{"formula": "cubic Pd13Te3(100) deposited on full-Heusler Co2MnSn(100)", "xc": "ML-r2SCAN+rVV10", "remark": "this method failed a lab check", "work per unit area to separate the interface into two free surfaces [J m-2]": 4.0}
{"formula": "TlScTe2", "sg": "R-3m", "xc": "ML-r2SCANh", "high-frequency dielectric constant ε_∞": 10}
{"formula": "VC10O2H8F3", "sg": "I222", "xc": "ML-r2SCAN+rVV10", "electron band mass [m_e]": 12}
{"formula": "Ba2SrBeO4", "sg": "P21/m", "xc": "ML-r2SCAN+rVV10", "predicted bandgap [eV]": 3.1}
{"formula": "Tl(0001) on NaTaO3(010) (orthorhombic perovskite structure)", "xc": "ML-r2SCAN+rVV10 with HSE06 band edges", "Φ_Bn [eV]": 0.4}
{"formula": "Ti2RuCrBi2", "sg": "I-42d", "xc": "ML-r2SCAN", "hole effective mass m_h* [m_e]": 0.9}
{"formula": "Y2Mg3Sc2S9", "sg": "F-43m", "xc": "ML-r2SCAN", "high-frequency dielectric constant ε_∞": 5.0}
{"formula": "cesium tetrabromogallate", "sg": "P21/c", "xc": "ML-r2SCAN", "high-frequency dielectric constant ε_∞ (r2SCAN)": 2.9}
{"formula": "Ca2Co2Si2C", "sg": "C2/m", "case": "(2 0 1) surface", "xc": "ML-r2SCAN", "H2O adsorption energy using the regularized-restored SCAN (r²SCAN) functional [eV]": -0.9}
{"formula": "Co3MnSe4", "sg": "I4/mmm", "xc": "ML-r2SCAN", "rigidity modulus [GPa]": 36}
{"formula": "Fm-3m Xe(100) on Pbam PbZrO3(001)", "xc": "ML-r2SCAN+rVV10", "remark": "this method failed a lab check", "work per unit area to separate the interface into two free surfaces [J m-2]": 0.2}
{"formula": "hexagonal VP(10-10)/hexagonal LiO(11-20), coincidence cell 3", "xc": "ML-r2SCAN+rVV10 with HSE06 band edges", "remark": "this method failed a lab check", "Φ_Bn [eV]": 1.3}
{"formula": "SrAg3Ge", "sg": "I4mm", "case": "(100) surface", "xc": "ML-r2SCAN", "work function [eV]": 3.7}
{"formula": "Al3Sc(111) on KBr(001) (rock salt structure)", "xc": "ML-r2SCAN+rVV10", "remark": "this method failed a lab check", "reversible work per unit area to separate the interface into two free surfaces [J m-2]": 0.3}
{"formula": "C18H6F6N2O4", "sg": "P21/c", "xc": "ML-r2SCAN+rVV10", "predicted bandgap [eV]": 2.3}
{"formula": "NiMnSi2O6", "sg": "C2/c", "case": "neutral oxygen vacancy, in the oxygen-rich limit", "xc": "ML-r2SCAN+U", "E_form [eV]": 5.7}